| crystal | functional | remark | ΔE_form [eV/atom] |
|---|---|---|---|
| amorphous As59Hf41 oxide | ML-r2SCAN+rVV10 | a learned potential made the glass | -2.46 |
| a-Al₀.₇₈Y₀.₂₂O₁.₅ | ML-r2SCAN+rVV10 | a learned potential made the glass | -3.38 |
| a-Ta₀.₄₅Al₀.₄Hf₀.₁₅O₂.₀₂₅ | ML-r2SCAN+rVV10 | a learned potential made the glass | -3.19 |
| amorphous Ge27Se55Te18 | ML-r2SCAN+rVV10 | a learned potential made the glass | -0.13 |
| a-Ga₁₈Ge₁₁S₇₁ | ML-r2SCAN+rVV10 | a learned potential made the glass | -0.34 |
| amorphous P79Ta21 at 2.243 g/cm³ | ML-r2SCAN+rVV10 | a learned potential made the glass | -0.22 |
| amorphous B₁₆Fe₅₉Ga₂₅ alloy | ML-DFT (r2SCAN) | a learned potential made the glass | 0.02 |
| a-Ga₁₄Sb₁₂Te₇₄ | ML-r2SCAN+rVV10 | a learned potential made the glass | -0.06 |
| a-B₁₂Fe₉Ge₆₄Zr₁₅ | ML-DFT (r2SCAN) | a learned potential made the glass | 0.06 |
| a-Hf₀.₅₉Ti₀.₂₃Lu₀.₁₈O₁.₉₁ | ML-r2SCAN+rVV10 | a learned potential made the glass | -3.66 |
| a-Hf₀.₄₂Si₀.₂₇Zr₀.₂₁Ti₀.₁O₂ | ML-r2SCAN+rVV10 | a learned potential made the glass | -3.44 |
| a-Si₀.₈₇N₀.₁₃ (ρ = 2.402 g/cm³) | ML-r2SCAN+rVV10 | a learned potential made the glass | 0.04 |
| a-Ge₁₂Pb₇₈S₁₀ | ML-r2SCAN+rVV10 | a learned potential made the glass | -0.03 |
| amorphous Ge60Zr26Mg14 oxide | ML-r2SCAN+rVV10 | a learned potential made the glass | -2.37 |
| a-Ti₀.₆₅Ta₀.₂₈Y₀.₀₇O₂.₁₀₅ | ML-r2SCAN+rVV10 | a learned potential made the glass | -3.26 |
| amorphous Cu70Zn30 oxide | ML-r2SCAN+rVV10 | a learned potential made the glass | -1.19 |
| a-ZrLuYSiOxNy (Zr:Lu:Y:Si = 54:21:20:5, O:N = 50:50) | ML-r2SCAN+rVV10 | a learned potential made the glass | -2.65 |
| amorphous Y65O30Cr5 | ML-DFT (r2SCAN) | a learned potential made the glass | -1.61 |
| a-Sn₀.₄₃Ga₀.₃₆Zn₀.₂₁O₁.₆₁ | ML-r2SCAN+rVV10 | a learned potential made the glass | -1.81 |
| amorphous Te70Hf30 oxide | ML-r2SCAN+rVV10 | a learned potential made the glass | -1.86 |
| a-SiLaOxNy (Si:La = 80:20, O:N = 70:30) | ML-r2SCAN+rVV10 | a learned potential made the glass | -2.51 |
| a-Ta₀.₃₈K₀.₃₂B₀.₃O₁.₅₆ | ML-r2SCAN+rVV10 | a learned potential made the glass | -2.75 |
| amorphous Si30Sb8Te62 | ML-r2SCAN+rVV10 | a learned potential made the glass | 0.02 |
| a-Si–C–H (26 at.% Si, 42 at.% C and 32 at.% H, ρ = 1.384 g/cm³) | ML-r2SCAN+rVV10 | a learned potential made the glass | 0.12 |
| amorphous Bi80Pb20 oxide | ML-r2SCAN+rVV10 | a learned potential made the glass | -1.23 |
| a-As₃₅S₃Se₆₂ | ML-r2SCAN+rVV10 | a learned potential made the glass | -0.02 |
| a-Ge₃₀Sb₂₁Te₄₉ | ML-r2SCAN+rVV10 | a learned potential made the glass | 0.06 |
| a-Al₀.₅₅Hf₀.₃₇Si₀.₀₈O₁.₇₂₅ | ML-r2SCAN+rVV10 | a learned potential made the glass | -3.40 |
| a-Si₀.₄₈Al₀.₂₁Ti₀.₁₉B₀.₁₂O₁.₈₃₅ | ML-r2SCAN+rVV10 | a learned potential made the glass | -3.00 |
| a-Zn₀.₅₈Si₀.₄₂O₁.₄₂ | ML-r2SCAN+rVV10 | a learned potential made the glass | -2.29 |
| amorphous Si85Y15 oxynitride with 38% N | ML-r2SCAN+rVV10 | a learned potential made the glass | -2.30 |
| amorphous Ni₈₄W₁₆ alloy | ML-DFT (r2SCAN) | a learned potential made the glass | 0.12 |